Surrogate-model predictions

ML-estimated HSE06 predicts that a complex of an iron atom occupying a hafnium site and tungsten substituting for hafnium in polar orthorhombic HfO2 has an energy gain upon Fe_Hf(-1) + W_Hf(+1) → Fe_Hf–W_Hf(0) of 0.5 eV.
ML-predicted HSE06 predicts that a complex of substitutional F on the C site and a single C vacancy at nearest-neighbour separation in cubic diamond (C) has a reaction energy gain for F_C(+1) + v_C(-1) → F_C–v_C(0) of 6.12 eV.
ML-HSE06 predicts that As on Ga's site next to La on Ga's site in zinc-blende GaAs [F-43m] has a binding energy (positive if they attract) (As_Ga(0) + La_Ga(0) → As_Ga–La_Ga(0)) of 0.27 eV.
ML-estimated HSE06 predicts that the Li-on-Si substitution paired with the Si monovacancy at nearest-neighbour distance in 4H-SiC [P63mc] has a neutral-state association energy of 1.15 eV.